Formula & Space group & Functional & Remark & Result \\
\hline
monolayer HfSe2 on Pt3Sn(111) & - & ML-r²SCAN+rVV10 with HSE06 band edges & this method failed a lab check & electron barrier 0.3 eV \\
4H-SiC(0001)/Ni$_3$Ga interface & - & ML-r²SCAN with HSE06 band edges & this method failed a lab check & electron barrier 1.4 eV \\
amorphous germanium-arsenic-selenium (39 at.% Ge, 18 at.% As and 43 at.% Se) & - & ML-r²SCAN with HSE06's shift & a learned potential made the glass; this method failed a lab check & predicted Tauc gap 0.9 eV \\
BaGa12O19 & P63/mmc & ML-DFT (r2SCAN) & - & predicted band gap 3.1 eV \\
In5P3S3 & P31c & ML-r²SCANh & - & static permittivity 10 \\
CoO$_{24}$Sc$_7$Y$_8$(021) & P-1, #2 & ML-DFT (r2SCAN) & - & ionization energy 5.6 eV \\
β-NaFeO2-structured LiGaO$_2$(100) covered by Rh(111) & - & ML-r²SCAN+rVV10 with HSE06 band edges & - & electron barrier 2.0 eV \\
O$_{24}$P$_6$Sr$_3$V$_4$ & P2$_1$, #4 & ML-r²SCAN+U & - & mean electron mass 32 m_e \\